orthorhombic SnGeO4 (131) surface (Cmmm), from the bulk band edges / ML-DFT (r2SCAN) / ionization energy 7.93 eV
Mg(0001)/CuAlO2(01−12) interface / ML-r²SCAN+rVV10 (remark: this method failed a lab check) / interfacial work of separation 1.02 J m⁻²
tetragonal YRuVS (P4/nmm) / ML-hybrid DFT (HSE06) / predicted bandgap energy 0.00 eV
rhombohedral Mg4Rh5In (01-18) surface (R-3m) / ML-DFT (r2SCAN) / WF 4.29 eV